Estimates, from a fitted model

# ML-estimated dielectric constant; ML-estimated highest phonon frequency [cm^-1]; ML-estimated thermal conductivity [W/(m K)]; ML-estimated E_g [eV]; ML-estimated Young modulus [GPa]
HgAg<sub>2</sub>S<sub>2</sub>O<sub>6</sub> is 9.9, 1100, 0.72, 3.30, 34.9
Mg<sub>2</sub>Zr<sub>2</sub>As<sub>2</sub>S<sub>9</sub> is 16.1, 420, 1.4, 2.00, 56
Cr<sub>2</sub>Fe<sub>2</sub>Se<sub>5</sub> is 16.7, 290, 2.5, 0.64, 75
AgTa0.7Nb0.3O3 is 360, 810, 1.9, 2.92, 182
Dy<sub>2</sub>SiO<sub>5</sub> is 11.2, 1000, 3.3, 6.35, 160
Er<sub>0.4</sub>Ho<sub>0.6</sub>SiBiS<sub>5</sub> is 26.1, 530, 0.73, 1.79, 61
Ba2TbNb0.2Ta0.8Ce0.018O6.04 is 36.7, 830, 2.4, 4.00, 200
InFe2O4 is 15.6, 660, 7.2, 1.05, 144
KBa<sub>0.05</sub>Eu<sub>0.95</sub>S<sub>2</sub> (R-3m) is 10.0, 260, 2.3, 1.90, 54
Pb0.06Ba1.94HoSbCe0.018O6.04 is 21.0, 770, 3.1, 3.89, 204
Ba<sub>2</sub>Si<sub>2</sub>CuS<sub>7</sub> is 8.9, 620, 1.0, 2.95, 51
Mg<sub>0.9</sub>Be<sub>0.1</sub>O is 10.2, 630, 15, 7.65, 296
La<sub>3</sub>W(BrO<sub>2</sub>)<sub>3</sub> is 18.0, 760, 1.4, 3.58, 101
SiSe<sub>1.6</sub>S<sub>0.4</sub> (Ibam) is 5.9, 550, 3.9, 2.02, 17.6
Lu<sub>4</sub>Ni<sub>3</sub>O<sub>10</sub> is 22.9, 620, 3.2, 0.76, 188
Cs<sub>5</sub>Bi<sub>2</sub>Cl<sub>11</sub> is 9.1, 250, 0.33, 3.31, 17.6